Estimated by a model fitted to DFT

[ML-estimated HSE06] monoclinic HfO2, Ag_Hf substitution next to Ca at a Hf site: binding energy of the pair in charge state -4 = -0.39 eV